ML-r²SCAN gives the W-Ni-Pt compound WNiPt in Pnma an electrical resistivity at 300 K of 28.2 μΩ-cm.

ML-r2SCAN with HSE06's shift predicts that germanium-boron-tellurium-sulfur glass (7 at.% Ge, 15 at.% B, 38 at.% Te and 40 at.% S) (remark: a learned potential made the glass; this method failed a lab check) has a predicted Tauc optical gap of 0.92 eV.